Machine-learning estimates for possibly hypothetical materials (not first-principles results).

ML-DFT-r2SCAN run on B4O16S3Sn4Zn (space group P1, No. 1) finished: average energy of the polar longitudinal-optic modes = 45.0 meV
ML-r2SCAN+rVV10 and r2SCAN run on CeNCl (space group P63/mmc) finished: average energy of the polar longitudinal-optic modes = 51.6 meV
ML-DFT-r2SCAN run on AlGaPb2S2Se2 (space group C2, No. 5) finished: average energy of the polar longitudinal-optic modes = 20.5 meV
ML-DFT-r2SCAN run on ClF4Rb (space group I-4, No. 82) finished: average energy of the polar longitudinal-optic modes = 31.3 meV